1. monoclinic lanthanum scandium tungsten carbide LaScW₂C₃ in Cm: ML-r2SCAN meta-GGA reflectance (550 nm) 43 %
2. SrCa2Ag3 in Cmmm: ML-r2SCAN meta-GGA reflectance (550 nm) 54 %
3. cubic strontium calcium hafnium oxide Sr₄CaHf₃O₁₂ in Im3̄m: ML-r2SCAN meta-GGA reflectance (550 nm) 5 %
4. orthorhombic Ba-Zn-Ga compound Ba₃Zn₂Ga₃ in Cmcm: ML-r2SCAN meta-GGA reflectance (550 nm) 48 %
5. cubic Bi₃Te₉Pt₅Rh₈ in Im3̄: ML-r2SCAN meta-GGA reflectance (550 nm) 53 %
6. tetragonal lanthanum cobalt iridium silicide La₂CoIr₃Si₄ in P4̄m2: ML-r2SCAN meta-GGA reflectance (550 nm) 46 %
7. tetragonal Nd-Pd-Ga-Sn compound NdPd₅Ga₂Sn in P4/mmm: ML-r2SCAN meta-GGA reflectance (550 nm) 53 %
8. triclinic Zr₄CuSn₃Ge₂Pt₃₀ in P1̄: ML-r2SCAN meta-GGA reflectance (550 nm) 59 %